Neural-network predictions for real and hypothetical materials:

ML-r²SCAN predicts that rhombohedral SrYS2 in R-3m, #166 has a bulk modulus B_0 of 73 GPa.

ML-r²SCAN gives YNi2Zn in P-3m1 a bulk modulus B_0 of 109 GPa.

ML-r²SCAN+rVV10 predicts that tetragonal ordered Sr0.5Ca0.5ZnBi2 in I4mm, #107 has a bulk modulus B_0 of 42.5 GPa.

ML-r²SCAN+rVV10 predicts that monoclinic Zn2InTe3 in Cc, #9 has a bulk modulus B_0 of 44.5 GPa.

ML-r²SCAN gives trigonal Pr2P2IrPt in P-31m, #162 a bulk modulus B_0 of 130 GPa.

ML-r²SCAN predicts that orthorhombic CaSbMg6 in Pna21, #33 has a bulk modulus B_0 of 37.6 GPa.

ML-r²SCAN predicts that Ba2Y3Co10Ru5 in Fm-3m has a bulk modulus B_0 of 105 GPa.

ML-r²SCAN gives tetragonal RuCoZn2 in P4/mmm, #123 a bulk modulus B_0 of 167 GPa.

ML-r²SCAN+U gives monoclinic Mg2Zr3O8 in C2/m, #12 a bulk modulus B_0 of 120 GPa.

ML-r²SCAN gives FeBaAl in Amm2 a bulk modulus B_0 of 30.1 GPa.

ML-r²SCAN predicts that rhombohedral TlPbCl3 (thallium lead trichloride) in R3c, #161 has a bulk modulus B_0 of 16.9 GPa.

ML-r²SCAN predicts that hexagonal BaPdZn in P-6m2, #187 has a bulk modulus B_0 of 46.9 GPa.